Machine-learning estimates, not calculations

ML-estimated r2SCAN+rVV10 predicts that tetragonal Co₂B (101)/tetragonal Pt₂Si (100) has an interface separation energy of 3.82 J m-2.

ML-estimated r2SCAN+rVV10 predicts that cubic ScPt₃ (100)/tetragonal Ca₂ZnN₂ (001) (remark: this method failed a lab check: work of separation) has an interface separation energy of 1.67 J m-2.

ML-estimated r2SCAN+rVV10 predicts that tetragonal Ba₂TiSi₂O₈ (100)/tetragonal GeO₂ (101) has an interface separation energy of 1.15 J m-2.

ML-estimated r2SCAN+rVV10 gives P6/mmm NbB2(11-20) on Cmcm Y3Ge4(001) an interface separation energy of 3.04 J m-2.

ML-estimated r2SCAN+rVV10 predicts that P3121 IrGe4(0001) on Cmcm DyCl3(001) (remark: this method failed a lab check: work of separation) has an interface separation energy of 0.43 J m-2.

ML-estimated r2SCAN+rVV10 gives cubic Cu (110)/cubic MgPd (100) an interface separation energy of 3.03 J m-2.

ML-estimated r2SCAN+rVV10 predicts that tetragonal RuO₂ (101)/hexagonal Ti₃AlC₂ (0001) has an interface separation energy of 5.68 J m-2.

ML-estimated r2SCAN+rVV10 predicts that cubic LaZn (111)/hexagonal SrIn₂P₂ (0001) (remark: this method failed a lab check: work of separation) has an interface separation energy of 2.31 J m-2.

ML-estimated r2SCAN+rVV10 gives the Nb₂O₅ (100) (B-type pentoxide type)–Au (001) interface (remark: this method failed a lab check: a work of adhesion's change between two substrates) a work of interfacial separation per unit area of 0.68 J m-2.

ML-estimated r2SCAN+rVV10 gives I4/m Ti5Te4(100) on P63/mmc TlInS2(0001) (remark: this method failed a lab check: work of separation) an interface separation energy of 0.5 J m-2.

ML-estimated r2SCAN+rVV10 gives cubic TiC (100)/tetragonal BaNb₇O₉ (001) an interface separation energy of 2.36 J m-2.

ML-estimated r2SCAN+rVV10 predicts that trigonal BeF₂ (10-10)/monoclinic ZrS₃ (001) has an interface separation energy of 0.22 J m-2.

ML-estimated r2SCAN+rVV10 gives orthorhombic WTe₂ (001)/cubic HoNiSb (110) (remark: this method failed a lab check: work of separation) an interface separation energy of 0.85 J m-2.

ML-estimated r2SCAN+rVV10 gives I4/mmm TiGa3(112) on Fd-3m YPt2(110) an interface separation energy of 3.03 J m-2.

ML-estimated r2SCAN+rVV10 gives cubic SrHg (110)/rhombohedral Ba₃V₂O₈ (01-12) (remark: this method failed a lab check: work of separation) an interface separation energy of 1.11 J m-2.

ML-estimated r2SCAN+rVV10 predicts that hexagonal TiSe (10-10)/orthorhombic Ca₃Ti₂O₇ (100) (remark: this method failed a lab check: work of separation) has an interface separation energy of 0.32 J m-2.

ML-estimated r2SCAN+rVV10 gives tetragonal MnPt (001)/tetragonal YSi₂ (001) an interface separation energy of 4.24 J m-2.

ML-estimated r2SCAN+rVV10 gives cubic Cu (111)/monoclinic LaTaO₄ (001) (remark: this method failed a lab check: work of separation) an interface separation energy of 0.81 J m-2.

ML-estimated r2SCAN+rVV10 gives tetragonal Cr₅B₃ (112)/cubic NiAl (110) an interface separation energy of 4.14 J m-2.

ML-estimated r2SCAN+rVV10 gives tetragonal NbPd₃ (001)/hexagonal LaGa₂ (10-12) an interface separation energy of 2.83 J m-2.

ML-estimated r2SCAN+rVV10 predicts that cubic V₃Si (111)/hexagonal BaAg₅ (0001) has an interface separation energy of 2.6 J m-2.

ML-estimated r2SCAN+rVV10 gives orthorhombic Ti₉Se₂ (010)/cubic BaSe (100) (remark: this method failed a lab check: work of separation) an interface separation energy of 0.91 J m-2.

ML-estimated r2SCAN+rVV10 gives tetragonal TaAs (001)/tetragonal Hf₃Si₂ (110) an interface separation energy of 4.32 J m-2.

ML-estimated r2SCAN+rVV10 gives P21/m MoTe2(001) on P63/mmc Hf(10-10) an interface separation energy of 1.71 J m-2.

ML-estimated r2SCAN+rVV10 predicts that tetragonal Co₂B (110)/rhombohedral Y₂C (10-14) has an interface separation energy of 3.83 J m-2.

ML-estimated r2SCAN+rVV10 gives hexagonal Ta₄AlC₃ (0001)/cubic AlAs (111)B (remark: this method failed a lab check: work of separation) an interface separation energy of 3.34 J m-2.

ML-estimated r2SCAN+rVV10 gives cubic HfRu (100)/tetragonal MgSb₂O₆ (100) (remark: this method failed a lab check: work of separation) an interface separation energy of 4.69 J m-2.

ML-estimated r2SCAN+rVV10 predicts that Fm-3m InTe(111) on P-6m2 MoP(10-11) has an interface separation energy of 1.9 J m-2.

ML-estimated r2SCAN+rVV10 gives I4/mcm CoSn2(100) on F-43m GaSb(110) (remark: this method failed a lab check: work of separation) an interface separation energy of 0.88 J m-2.

ML-estimated r2SCAN+rVV10 gives the W₂B (101) (CuAl2 type)–Ce (001) interface (remark: this method has passed no lab check, and failed one on pairs that react) a work of interfacial separation per unit area of 3.88 J m-2.

ML-estimated r2SCAN+rVV10 predicts that cubic LaH₂ (111)/tetragonal Ba₂ZnN₂ (101) (remark: this method failed a lab check: work of separation) has an interface separation energy of 1 J m-2.

ML-estimated r2SCAN+rVV10 predicts that hexagonal BaAg₅ (11-21)/cubic Pb (100) has an interface separation energy of 1.25 J m-2.